# Surrogate-model predictions (not first-principles results)

ML-r2SCAN gives KNbO2F2 (space group #14) an elastic modulus (E) of 58 GPa.
ML-r2SCAN gives Ca2Pd6Si3 (space group #189) an elastic modulus (E) of 113 GPa.
ML-r2SCAN predicts that Hf7TiV3Po2Pd42 (space group #139) has an elastic modulus (E) of 183 GPa.
ML-r2SCAN gives PbCu2HgTeSe3 (space group #8) an elastic modulus (E) of 44.9 GPa.